compound & method & remark & work of separation [J/m²] \\
\hline
double-layer Li$_2$BrF(H$_2$O) & ML-r²SCAN+rVV10 & this method failed a lab check & 0.468 \\
bilayer CsF(H2O)2 & ML-r²SCAN+rVV10 & this method failed a lab check & 0.534 \\
double-layer Nb$_2$PdSe$_6$ & ML-r²SCAN+rVV10 & this method failed a lab check & 0.355 \\
double-layer CdC$_4$N$_2$H$_4$Rh$_2$ & ML-r²SCAN+rVV10 & this method failed a lab check & 0.400 \\
bilayer Ca3Cu2O4Br2 & ML-r²SCAN+rVV10 & this method failed a lab check & 0.301 \\
double-layer MnI$_2$ & ML-r²SCAN+rVV10 & this method failed a lab check & 0.198 \\
bilayer ZrTeS4 & ML-r²SCAN+rVV10 & this method failed a lab check & 0.254 \\
double-layer PdSI$_2$ & ML-r²SCAN+rVV10 & this method failed a lab check & 0.280 \\
bilayer Ni2Cr2Se5 & ML-r²SCAN+rVV10 & this method failed a lab check & 0.410 \\
double-layer NbTe$_3$ & ML-r²SCAN+rVV10 & this method failed a lab check & 0.409 \\
double-layer RuOBr$_2$ & ML-r²SCAN+rVV10 & this method failed a lab check & 0.276 \\
double-layer AlI$_3$ & ML-r²SCAN+rVV10 & this method failed a lab check & 0.166 \\
double-layer Bi$_4$Te$_3$Se$_3$ & ML-r²SCAN+rVV10 & this method failed a lab check & 0.292 \\
double-layer Ta$_2$MnS$_6$ & ML-r²SCAN+rVV10 & this method failed a lab check & 0.332 \\
double-layer Nb$_3$Se$_4$ & ML-r²SCAN+rVV10 & this method failed a lab check & 0.385 \\
double-layer Hf$_5$P$_2$Te$_4$ & ML-r²SCAN+rVV10 & this method failed a lab check & 0.379 \\
bilayer NbOF3 & ML-r²SCAN+rVV10 & this method failed a lab check & 0.341 \\
bilayer MgIn2Te4 & ML-r²SCAN+rVV10 & this method failed a lab check & 0.241 \\
double-layer SrAsSe$_3$ & ML-r²SCAN+rVV10 & this method failed a lab check & 0.272 \\
double-layer TaPdTe$_3$ & ML-r²SCAN+rVV10 & this method failed a lab check & 0.366 \\
double-layer MnP$_2$S$_4$ & ML-r²SCAN+rVV10 & this method failed a lab check & 0.252 \\
double-layer WCu$_2$Se$_4$ & ML-r²SCAN+rVV10 & this method failed a lab check & 0.311 \\
bilayer ScAsCl3 & ML-r²SCAN+rVV10 & this method failed a lab check & 0.185 \\
bilayer CrPSe4 & ML-r²SCAN+rVV10 & this method failed a lab check & 0.266 \\
double-layer Ta$_2$PO$_5$(OH) & ML-r²SCAN+rVV10 & this method failed a lab check & 0.500 \\
double-layer HfNBr & ML-r²SCAN+rVV10 & this method failed a lab check & 0.254 \\
bilayer NbOBr2 & ML-r²SCAN+rVV10 & this method failed a lab check & 0.226 \\
double-layer Zn$_3$Si$_4$O$_{10}$(OH)$_2$ & ML-r²SCAN+rVV10 & this method failed a lab check & 0.271 \\
double-layer CrSiTe$_3$ & ML-r²SCAN+rVV10 & this method failed a lab check & 0.274 \\
bilayer SnAs2S4 & ML-r²SCAN+rVV10 & this method failed a lab check & 0.297 \\
double-layer La$_2$SAs$_2$ & ML-r²SCAN+rVV10 & this method failed a lab check & 0.333 \\
double-layer AcSBr & ML-r²SCAN+rVV10 & this method failed a lab check & 0.311 \\